Output of a DFT surrogate for real and hypothetical materials (not calculations):

In–Cr glass (85 at.% In and 15 at.% Cr) was studied in ML-DFT-r2SCAN (remark: a learned potential made the glass), where its density equals 6.77 g/cm³.

C8H8Br2F2 (P21/c) was studied in ML-r2SCAN+rVV10, where its formation energy equals -0.25 eV/atom.

InP/GaAs0.1875Sb0.8125 on In0.35Ga0.65As(001) was studied in ML-HSE06+SOC (remark: this method failed a lab check), where its hole barrier from the first layer into the second equals -1.15 eV.

Within ML-DFT-r2SCAN, the a-SiO2/largely disordered LuPt interface (remark: a learned potential made the glass) is found to have a unrelaxed work of separation of 2.66 J/m².

Within ML-HSE06+SOC, Al0.9375Ga0.0625As0.0625P0.9375/In0.125Ga0.875As0.5P0.5 on In0.0625Ga0.9375P(001) (remark: this method failed a lab check) is found to have a hole barrier from the first layer into the second of -0.95 eV.

Within ML-DFT-r2SCAN, PdPb2 on CdS(0001) is found to have an interface energy of 0.35 J/m².

The (010) surface plane of KSn2I4Br (P21/c) (from the bulk band edges) was studied in ML-DFT-HSE06, where its ionization energy equals 6.04 eV.

Within ML-DFT-r2SCAN, the (11-20) surface plane of Ba2CdTeO6 (R-3m) is found to have a surface energy of 0.96 J/m2.

Within ML-HSE06 on a learned potential's paths, copper interstitial migration in PtCuTiS3 (P-1) (ion charge: 1, path: the easiest) is found to have a migration barrier of 0.34 eV.

Within ML-r2SCAN with hybrid band edges, an a-Ta0.6Ti0.4O2.3/GaN stack (remark: a learned potential made the glass; this method failed a lab check) is found to have an electron barrier of 0.97 eV.

Within ML-r2SCAN+U, Li2TaNbO6 (R3) (calculated at 300 K) is found to have an isotopically pure lattice thermal conductivity of 5.1 W/(m K).

Within an ML model of a dielectric-dependent hybrid+SOC, AgNbO3/KTa0.25Nb0.75O3 (substrate: SrTiO3(001)) (remark: this method failed a lab check) is found to have an electron barrier from the first layer into the second of 0.02 eV.

Within ML-r2SCAN+rVV10 with HSE06 band edges, cubic NaCl(100) on rhombohedral Sb2Te2Se(0001) is found to have a valence offset (film less substrate) of -2.86 eV.

Within ML-r2SCAN+rVV10, amorphous Ta0.52Mg0.48Ox (remark: a learned potential made the glass) is found to have a Young's modulus of 110 GPa.

The (100) surface plane of Hf3Mg4Ta2W12 (I4mm) was studied in an ML model of the study of adsorption in HSE06+D4 (starting from r2SCAN's structures), where its adsorption energy of H by HSE06+D4 equals -1.23 eV.

BaPtS6 (P-1) was studied in ML-r2SCAN+rVV10, where its bulk modulus equals 29.6 GPa.

Within ML-r2SCAN+rVV10, CoAl(110) on NbO(110) (niobium monoxide structure) (remark: this method failed a lab check) is found to have a work of separation of 3.03 J/m².

K4(O2)6F (Im-3) was studied in ML-DFT-r2SCAN, where its mean electron effective mass equals 4.3 m_e.

Within ML-RPBE, the (101) surface of In34AlSi33O (P1) is found to have an adsorption energy of N by RPBE of -0.30 eV.

Within ML-DFT-r2SCAN, Nd2Re3Pd5 (P4/mnc) (remark: 4f levels left out) is found to have a predicted band gap of 0.00 eV.

Ba4Zn4Fe4Te9O3 (P-1) was studied in ML-r2SCAN+rVV10, where its mean electron effective mass equals 7.5 m_e.

Within ML-DFT-r2SCAN, MgGa4Ni3O6 (P4mm) is found to have a shear modulus of 67 GPa.

Within ML-r2SCAN+U and HSE06, GaCuW3Cl11 (P-3) is found to have a static dielectric constant of 8.6.

Within ML-r2SCAN+rVV10, NdMg3Mn2Si4 (P3m1) is found to have a formation energy of -0.32 eV/atom.